{"formula": "orthorhombic Nd3RuO7", "sg": "Amm2, #38", "case": "T = 300 K", "xc": "ML-r2SCAN meta-GGA", "phonon frequency at which cumulative κ_lat reaches 50% of the total [cm^-1]": 49.0}
{"formula": "olivine-type Mg2SiSe4", "case": "T = 300 K", "xc": "ML-r2SCAN meta-GGA", "phonon frequency at which cumulative κ_lat reaches 50% of the total [cm^-1]": 44.7}
{"formula": "orthorhombic K2ZnS2", "sg": "Ibam, #72", "case": "T = 300 K", "xc": "ML-r²SCAN+rVV10", "phonon frequency at which cumulative κ_lat reaches 50% of the total [cm^-1]": 42.5}
{"formula": "Sr3SO6", "sg": "P21/c", "case": "at 300 K", "xc": "ML-r2SCAN meta-GGA", "phonon frequency at which cumulative κ_lat reaches 50% of the total [cm^-1]": 59.5}
{"formula": "Ba2Cu2Cd2S5", "sg": "C2/m", "case": "at 300 K", "xc": "ML-r2SCAN meta-GGA", "phonon frequency at which cumulative κ_lat reaches 50% of the total [cm^-1]": 35.9}
{"formula": "Ba2MnZrO6", "sg": "I4/m", "case": "at 300 K", "xc": "ML-r²SCAN+U", "phonon frequency at which cumulative κ_lat reaches 50% of the total [cm^-1]": 77.5}
{"formula": "TiFeIrGa", "sg": "F-43m", "case": "at 300 K", "xc": "ML-r2SCAN meta-GGA", "phonon frequency at which cumulative κ_lat reaches 50% of the total [cm^-1]": 85.2}
{"formula": "rhombohedral K2Mn(IO3)6", "sg": "R-3, #148", "case": "T = 300 K", "xc": "ML-r2SCAN meta-GGA", "phonon frequency at which cumulative κ_lat reaches 50% of the total [cm^-1]": 35.3}